# Learned estimates of DFT results for possibly hypothetical materials (not calculations)

Mn1 S3 Ti1 (space group R-3), migration of the S vacancy, ion charge: -2, path: the easiest by ML-r2SCAN+rVV10 on a learned potential's paths => diffusion energy barrier 0.9 eV
ordered Ga0.75Al0.25P (space group I-42m), Al_i diffusion, ion charge: 3, path: the easiest by ML-r2SCAN on a learned potential's paths => diffusion energy barrier 1.3 eV
Ba2 F8 Sr1 (space group C2/m), migration of the F vacancy, ion charge: -1, path: the easiest by ML-HSE06 on a learned potential's paths => diffusion energy barrier 0.5 eV
Sr2Mn2O4Se (space group Pnma), Se migration by the interstitial mechanism, charge: -1, path: the easiest by ML-HSE06 on a learned potential's paths => diffusion energy barrier 0.5 eV
NaCuNb2S4 (space group P3m1), Na migration by the vacancy mechanism, charge: 1, path: the easiest by ML-HSE06 on a learned potential's paths => diffusion energy barrier 0.6 eV
yttrium orthoaluminate (YAlO3) (space group Pnma), migration of the O vacancy, ion charge: -2, path: the easiest by ML-r2SCAN on a learned potential's paths => diffusion energy barrier 0.7 eV
CoNi4AsTe2 (space group R-3m), Te migration by the vacancy mechanism, path: the easiest by ML-r2SCAN on a learned potential's paths => diffusion energy barrier 1.4 eV
Fe3 Pb1 W1 (space group Pm-3m), W_i diffusion, path: the easiest by ML-r2SCAN on a learned potential's paths => diffusion energy barrier 0.9 eV
Cr2 O9 W2 (space group Pmmn), migration of the O vacancy, ion charge: 2, path: the easiest by ML-HSE06 on a learned potential's paths => diffusion energy barrier 1.0 eV
tin sesquioxide (Sn2O3) (space group Pnma), migration of the O vacancy, ion charge: -2, path: the easiest by ML-HSE06 on a learned potential's paths => diffusion energy barrier 0.7 eV
Cu1 Ga2 S4 (space group Fd-3m), Cu_i diffusion, ion charge: 2, path: the easiest by ML-HSE06 on a learned potential's paths => diffusion energy barrier 0.3 eV
Ag1 Ca3 Cu1 (space group P2_1/m), migration of the Ag vacancy, path: the easiest by ML-r2SCAN on a learned potential's paths => diffusion energy barrier 0.9 eV
NiPdSb6 (space group C2/m), Ni migration by the vacancy mechanism, path: the easiest by ML-r2SCAN on a learned potential's paths => diffusion energy barrier 2.1 eV
La3AgZrS7 (space group P63), Ag migration by the interstitial mechanism, charge: 1, path: the easiest by ML-HSE06 on a learned potential's paths => diffusion energy barrier 0.3 eV
Cu1 Fe1 (space group Pm-3m), Cu_i diffusion, path: the easiest by ML-r2SCAN on a learned potential's paths => diffusion energy barrier 0.1 eV
Al2 Eu1 Si2 (space group P6_3/mmc), migration of the Eu vacancy, path: the easiest by ML-r2SCAN+rVV10 on a learned potential's paths => diffusion energy barrier 2.0 eV